Surrogate-model predictions

[surrogate HSE06] tetragonal SrTiO3 in I4/mcm, Mo occupying one Ti site and one Fe atom in place of a host Sr atom side by side: defect-pair binding energy for Fe_Sr(-1) + Mo_Ti(+1) → Fe_Sr–Mo_Ti(0) = 0.17 eV
[ML-estimated HSE06] silicon, Na_i interstitial beside Bi on the Si site: association energy for Bi_Si(0) + Na_i(+1) + e⁻ → Bi_Si–Na_i(0) = 0.18 eV
[estimated HSE06] zinc-blende GaP, As at a P site next to a Be atom occupying a Ga site: Fermi-level-dependent binding energy at the conduction band's bottom = 0.09 eV
[ML-predicted HSE06] B4 ZnO, Be on Zn's site next to Mg on Zn's site: binding energy (positive if they attract) (Be_Zn(+1) + Mg_Zn(0) → Be_Zn–Mg_Zn(+1)) = 0 eV
[ML-estimated HSE06] α-quartz SiO2, Cu_i-Na_i pair: binding energy (attraction positive) for Cu_i(-1) + Na_i(+1) → Cu_i–Na_i(0) = 1.8 eV
[ML-estimated HSE06] zinc-blende GaAs in F-43m, one C atom in place of a host As atom and the P_Ga substitutional defect on neighbouring sites: binding energy (positive if they attract) (Fermi level at the valence band's top) = 0.71 eV
[ML-predicted HSE06] baddeleyite-type HfO2, Y on the Hf site paired with interstitial Ni: binding energy associated with Y_Hf(-1) + Ni_i(+1) → Y_Hf–Ni_i(0) = 0.44 eV
[surrogate HSE06] cubic Y2O3 in Ia-3, extra Co atom between lattice sites in the first coordination shell of an interstitial O atom: binding energy for Co_i(+3) + O_i(0) → Co_i–O_i(+3) = 0.37 eV
[surrogate HSE06] monoclinic ZrO2, sodium in place of one zirconium atom beside a magnesium atom occupying a zirconium site: binding energy with the Fermi level at the conduction band's bottom = -0.91 eV
[ML-predicted HSE06] alpha-Al2O3 in R-3c, Hf occupying one Al site paired with In on the Al sublattice at nearest-neighbour distance: binding energy (positive if they attract) (Hf_Al(-1) + In_Al(-2) → Hf_Al–In_Al(-3)) = 1.05 eV
[estimated HSE06] rhombohedral LaAlO3, Sc in place of one La atom beside a Mg atom occupying an Al site: binding energy for all-neutral constituents = 0.38 eV
[surrogate HSE06] zinc-blende SiGe, B on Si's site next to Ru on Ge's site, an ordered alloy: binding energy (positive if they attract) (B_Si(-1) + Ru_Ge(0) → B_Si–Ru_Ge(-1)) = 0.17 eV
[ML-predicted HSE06] wurtzite GaN, Re on Ga's site next to interstitial F: binding energy of the pair in charge state +2 = 1.57 eV
[ML-estimated HSE06] 3C-SiC, Al on Si's site next to Se on C's site: binding energy (positive if they attract) (between neutral defects) = 3.31 eV
[ML-predicted HSE06] bulk 2H-WS2, F on S's site next to F on S's site: binding energy (positive if they attract) (F_S(-1) + F_S(0) → F_S–F_S(-1)) = 0.73 eV
[ML-HSE06] diamond, Al on C's site next to interstitial O: Fermi-level-dependent binding energy at mid-gap = 0.91 eV
[ML-estimated HSE06] w-AlN, Fe substituting for Al as a nearest neighbour of one C atom in place of a host N atom: charge-conserving binding energy for C_N(-1) + Fe_Al(-1) → C_N–Fe_Al(-2) = -0.71 eV
[ML-estimated HSE06] β-Ga2O3, As-on-O substitution in the first coordination shell of N substituting for O: reaction energy gain for As_O(0) + N_O(0) → As_O–N_O(0) = 1.49 eV
[surrogate HSE06] quartz-type GeO2, B on Ge's site next to Si on O's site: defect-pair binding energy for B_Ge(-1) + Si_O(-2) → B_Ge–Si_O(-3) = -0.68 eV
[estimated HSE06] rutile TiO2 in P42/mnm, nearest-neighbour pair of Sn substituting for Ti and one Sc atom in place of a host Ti atom: E_B (neutral) = -0.06 eV
[estimated HSE06] HfZrO4 in Pc, one Ti atom in place of a host Zr atom and a single Sc atom replacing Hf side by side, an ordered alloy: binding energy in the neutral charge state = 0.14 eV
[estimated HSE06] β-Si3N4, vacant N site beside Be in place of one Si atom: complex binding energy for total charge +1 = 3.72 eV
[ML-estimated HSE06] 2H-MoS2, O replacing a S atom beside substitutional Be on the Mo sublattice: pair binding energy at total charge -1 = 0.35 eV
[surrogate HSE06] bixbyite In2O3, Be on In's site next to W on In's site: binding energy when E_F lies at the conduction band's bottom = 1.45 eV
[ML-predicted HSE06] Si2N2O in Cmc21, complex of substitutional La on the Si sublattice and La in place of one Si atom: binding energy (positive if they attract) (between neutral defects) = 0.98 eV
[estimated HSE06] rock-salt MgO, substitutional Ca on the Mg site directly beside Ag occupying one Mg site: complex binding energy with E_F at mid-gap = 0.07 eV
[estimated HSE06] HfSiO4 in I41/amd, substitutional Cl on the O sublattice next to substitutional Re on the Hf sublattice: fixed-charge binding energy (q = -1) = 1.96 eV
[estimated HSE06] zinc-blende ZnS in F-43m, C on the S site paired with a V_S vacancy: energy gain upon C_S(-1) + v_S(+2) → C_S–v_S(+1) = 1.2 eV
[ML-predicted HSE06] InGaZnO4 in P2/m, substitutional Hf on the In sublattice next to Na in place of one In atom, an ordered alloy: reaction energy gain for Hf_In(+1) + Na_In(-2) → Hf_In–Na_In(-1) = 0.9 eV
[ML-estimated HSE06] zinc-blende CdTe, C occupying one Te site next to one Cu atom in place of a host Cd atom: binding energy of the complex formed via C_Te(0) + Cu_Cd(-1) → C_Te–Cu_Cd(-1) = 0.06 eV